# Machine-learning estimates for materials that may not exist

Crystal, Space group, System, Functional, Remark, Result
β-Al0.5Ga1.5O3/β-AlIn0.5Ga0.5O3 on β-Al0.25Ga1.75O3(−201), -, -, an ML model of a dielectric-dependent hybrid + spin-orbit coupling, this method failed a lab check, CBM of β-AlIn0.5Ga0.5O3 relative to β-Al0.5Ga1.5O3 -0.09 eV
"CaSnO3/LaScO3 heterojunction, pseudomorphic on Ba0.5Sr0.5Zr0.25Ti0.75O3(001)", -, -, an ML model of a dielectric-dependent hybrid + spin-orbit coupling, this method failed a lab check, VBM of CaSnO3 relative to LaScO3 -0.86 eV
KLi3Ca2Mg2Br3Cl9, Cm, -, ML-r2SCAN+D4, -, shear modulus 11.6 GPa
Cr2Ni9O8F14, Aem2, -, ML-r2SCAN+U, -, B_0 120 GPa
Mn10Co13NiRu2, P2/m, -, ML-r2SCAN, -, E_f -0.04 eV per atom
a-TeInOx (Te:In = 65:35), -, -, ML-r2SCAN+rVV10, a learned potential made the glass, mass per unit volume 5.81 g/cm³
amorphous Sn62In22Ga9Hf7 oxide, -, -, ML-r2SCAN, a learned potential made the glass, low-frequency dielectric constant 15.1
Ba2MgBiSb, Cmc21, "V on Mg's site, in the growth that favours it most", ML-r2SCAN+rVV10 with HSE06 band edges, further charges may be stable, energy of defect formation with the Fermi level at the gap centre 1.11 eV
MgTi3S6, P-6, (11-20) surface, ML-r2SCAN, -, E_surf 0.56 J/m^2
GeSbSe4, P2_1/c, -, ML-r2SCAN, -, "lattice contribution to the thermal conductivity at 300 K (directional average, single isotope per element, r2SCAN + BTE) 0.69 W m-1 K-1"
Mn6Sn5, P321, -, "ML-r2SCAN, from the Fermi surface", -, ⟨ħω_p⟩ 2.54 eV
"AlAs0.9375P0.0625/In0.0625Al0.9375P heterojunction, pseudomorphic on GaAs0.5625P0.4375(001)", -, -, ML-HSE06 + spin-orbit coupling, this method failed a lab check, CBM of In0.0625Al0.9375P relative to AlAs0.9375P0.0625 -0.23 eV
ZrNiAs2, Pnma, (001) surface, ML-RPBE, -, energy of oxygen adsorption with the revised Perdew–Burke–Ernzerhof (RPBE) functional 0.06 eV
KAlSiSe4, I222, (110) surface, an ML model of the study of adsorption in HSE06+D4 (starting from r2SCAN's structures), -, E_ads of NH3 (HSE06+D4) -0.70 eV
a-SiCaScOx (Si:Ca:Sc = 43:41:16), -, -, ML-r2SCAN, a learned potential made the glass, per-atom formation energy -3.25 eV per atom
LaVSi3, P6_3/mmc, -, ML-r2SCAN, -, estimated band gap 0.00 eV